ML-DD-r2SCANH with spin-orbit coupling gives Ba₃YSeBr₄Cl₃ [P2₁/m] an estimated band gap of 5.26 eV. ML-GGA-PBEsol predicts that the (011̄2) facet of Mo₆Zr intermetallic [R3̄] has a work function of 4.00 eV. ML-r²SCAN gives the (20-1) surface of Y6Pd5Cu [P2/m] a surface energy of 1.14 J/m². ML-GGA-PBEsol predicts that the (101̄1) facet of chromium mercury selenide (Cr₃HgSe₉) [P6₃mc] has an ionization energy of 5.05 eV. ML-r²SCAN predicts that a neutral sulfur vacancy in copper nickel sulfide (CuNiS₄) [P2₁/c] (under sulfur-rich conditions) has a formation energy of 0.79 eV. ML-r2SCAN+rVV10 with HSE06 band edges gives As on Se's site in Na2BiSbSe4 [I-4m2] (remark: further charges may be stable) a transition level above valence band (+1/0) of 0.02 eV. ML-r²SCAN predicts that AuFeCoRh [I-4m2] has a formation energy of 0.02 eV per atom. ML-r²SCAN gives LaIr₄Sn₆ intermetallic [R3̄m] an estimated band gap of 0.00 eV. ML-HSE06 with spin–orbit coupling predicts that In₀.₁₂₅Ga₀.₈₇₅As₀.₆₂₅Sb₀.₃₇₅/In₀.₄₃₇₅Al₀.₁₂₅Ga₀.₄₃₇₅As (substrate: GaSb(001)) (remark: this method failed a lab check) has an electron barrier from the first layer into the second of -0.07 eV. ML-r²SCAN predicts that silver vanadium oxide (AgV₃O₈) [P3̄m1] has a formation energy of -2.18 eV per atom. ML-r²SCAN predicts that the (111) facet of indium protactinium nitride (InPa₃N₆) [Ia3̄] has an ionization energy of 4.68 eV. ML-r2SCAN+rVV10 predicts that the Al_In + In_Al antisite pair in magnesium indium aluminum selenide (MgInAlSe₄) [I4̄] (charge: 0) has an energy to exchange two nearby atoms of 0.07 eV. ML-r²SCAN predicts that the a-SiO₂/strontium oxide/a-HfO₂ heterostructure with an interlayer cation sheet density of 10.9×10¹⁴ cm⁻² (remark: a learned potential made the glass; this method failed a lab check; the HfO2 is largely crystalline) has a threshold shift of -1.148 V. ML-r2SCAN with HSE06 band edges gives Al on Hf's site in Ca2HfO4 [P42/ncm] (in the growth that favours it most) (remark: further charges may be stable) a formation energy with Fermi level in mid gap of 0.39 eV. ML-r²SCAN gives BaScAl₅PbO₁₁ [P4/n] a static dielectric constant of 12.9. ML-r²SCAN predicts that the (021) facet of La₂Ni₄Cu₃ intermetallic [Cmce] has a work function of 3.05 eV. ML-r²SCAN gives Ta2Ti3C4 [C2/m] a bulk modulus of 237 GPa. ML-r²SCAN predicts that Ta₁₈Ge₄Bi₃P [P1̄] has a phonon-limited resistivity at 300 K of 121 μΩ cm. ML-r2SCAN with HSE06's shift gives amorphous Ga₂₀As₂₈S₅₂ (remark: a learned potential made the glass; this method failed a lab check) an estimated Tauc gap of 1.72 eV. ML-r2SCAN+rVV10 predicts that BaB₂O(OH)₆·2H₂O [P1̄] has a hole mass of 15.5 m_e. ML-r²SCAN gives Pt3GaGe5 [Pmn21] a formation energy of -0.37 eV per atom. ML-r2SCAN+rVV10 on a learned potential's paths predicts that V_{Br} migration in Zn₂(TeO₃)Br₂ [Pccn] (ion charge: -1, path: the easiest) has a migration barrier of 0.69 eV. ML-r2SCAN+U gives the (100) facet of strontium copper nickel fluoride (SrCuNiF₆) [C2] (from the bulk band edges) an ionization energy of 7.11 eV. ML-r2SCAN+rVV10 gives amorphous Si₀.₅₄Zr₀.₄₆O₁.₁₅N₀.₅₆₇ (remark: a learned potential made the glass) a density of 4.04 g/cm³.